Machine-learning estimates for known or invented materials (not simulated directly):

## Ti$_8$Nb$_5$Si$_2$Ge (I4/mmm)
ML-r²SCAN results
estimated E$_g$: 0.00 eV

## NdInO$_3$(11-20) slab (P6$_3$cm)
ML-RPBE results
H adsorption energy (RPBE): 0.07 eV

## PtSn on Ge(110)
ML-r2SCAN with HSE06 band edges results
remark: this method failed a lab check
E$_c$ − E$_F$ at the interface: 0.66 eV

## film of hexagonal Ru(0001) on hexagonal TiSe(10-10), fit 2
ML-r2SCAN+rVV10 results
remark: this method failed a lab check
interface separation energy: 2.78 J m-2

## Si0.6875Ge0.3125/Si0.15625Ge0.84375 on Si0.75Ge0.25(001)
ML-HSE06 with spin–orbit coupling results
remark: this method failed a lab check
ΔE$_c$ (Si$_{0.15625}$Ge$_{0.84375}$ relative to Si$_{0.6875}$Ge$_{0.3125}$): 0.24 eV

## CuAu(101) bonded to rock salt-structured NbC(001)
ML-r2SCAN+rVV10 results
remark: this method failed a lab check
work of interfacial separation per unit area: 2.04 J m-2

## Ti$_5$In(110) slab (Cmmm)
ML-r²SCAN results
E$_{surf}$: 1.83 J m-2

## amorphous Ni61Si24Nb15
ML-r²SCAN results
remark: a learned potential made the glass; the modulus is about 15% above a fully relaxed glass's
modulus of elasticity in tension: 149 GPa

## glassy CH (atomic ratio C:H = 71:29, density 2.332 g/cm³)
ML-r2SCAN+rVV10 results
remark: a learned potential made the glass
modulus of elasticity in tension: 302 GPa

## film of orthorhombic PtSi(100) on cubic YP(100)
ML-r2SCAN+rVV10 results
remark: this method failed a lab check
interface separation energy: 1.91 J m-2

## Ni3Ge2S2 (R-3m), neutral Ge vacancy, Ge-rich
ML-r²SCAN results
defect formation energy: 0.82 eV

## chalcopyrite BeGeAs$_2$, Li on the Be site ($\mathrm{Li_{Be}}$)
ML-r2SCAN with HSE06 band edges results
remark: further charges may be stable
(0/1−) CTL above the VBM: 0.03 eV

## ZrNb2N3 (P-3m1), (01-12) surface
ML-r²SCAN results
WF: 2.66 eV

## Hf3In on amorphous HfO2 with 2 O/nm² between them
ML-r²SCAN results
remark: a learned potential made the glass; this method failed a lab check
effective work function of the metal on the dielectric: 3.56 eV

## Ti3MnIn5Ga9Sn2 (P4/mmm)
ML-r²SCAN results
estimated E$_g$: 0.00 eV

## NiVO4·H2O (P-1), (1-10) surface, from the bulk band edges
ML-r2SCAN+U results
IP: 7.04 eV

## Ni2In3 on AlSb(110)
ML-r2SCAN with HSE06 band edges results
remark: this method failed a lab check
E$_c$ − E$_F$ at the interface: 0.97 eV

## NiPd$_2$Pt$_7$Sb$_2$ (Cmmm)
ML-HSE results
estimated E$_g$: 0.00 eV

## Y2Ge2O5 (P42/m)
ML-r²SCAN results
ion-clamped dielectric constant (r²SCAN): 4.89

## ordered Ba$_{0.5}$Ca$_{0.5}$Ru (P4mm)
ML-r²SCAN results
plasma energy ħω_p: 2.44 eV

## Ca$_4$Nb$_2$O$_9$ (P2$_1$/c)
ML-r²SCAN results
ion-clamped dielectric constant (r²SCAN): 4.26

## ZrNi$_2$Si$_2$/InP(100) interface
ML-r²SCAN results
interfacial energy: 0.62 J m-2

## Rb$_3$PmMgBr$_8$ (I4/mcm)
ML-r2SCAN+rVV10 results
average electron effective mass: 2.26 m_0

## glassy N-B-Si (37 at.% B and 23 at.% Si, balance N, density 2.343 g/cm³)
ML-r²SCAN results
remark: a learned potential made the glass
static relative permittivity ε$_r$: 9.9

## Ga$_{0.0625}$Al$_{0.9375}$P/AlP$_{0.375}$As$_{0.625}$ heterojunction, strained to In$_{0.0625}$Ga$_{0.9375}$P (001)
ML-HSE06 with spin–orbit coupling results
remark: this method failed a lab check
ΔE$_v$ (Al$_{0.9375}$Ga$_{0.0625}$P relative to AlAs$_{0.625}$P$_{0.375}$): -0.45 eV

## ZrNi$_2$Ga/c-BN(110) interface
ML-r²SCAN results
interfacial energy: 3.25 J m-2

## Ru$_2$P/β-Ga$_2$O$_3$(-201) interface
ML-r2SCAN with HSE06 band edges results
remark: this method failed a lab check
E$_c$ − E$_F$ at the interface: 0.71 eV

## LiSr$_2$YHf$_3$ZrO$_{12}$(100) slab (P4$_1$)
ML-r²SCAN results
IP: 5.26 eV

## HfV$_2$O$_7$(100) slab (Pa-3), from the bulk band edges
ML-r²SCAN results
IP: 9.37 eV

## Nb(110) on ScN(001) (rock salt structure)
ML-r2SCAN+rVV10 results
remark: this method failed a lab check
work of interfacial separation per unit area: 2.07 J m-2

## amorphous Si14Sb47S29Te10
ML-r2SCAN+rVV10 results
remark: a learned potential made the glass
E$_{form}$: -0.19 eV atom⁻¹

## Y2RuB3 (P63/mmc)
ML-r²SCAN results
plasma energy ħω_p: 3.01 eV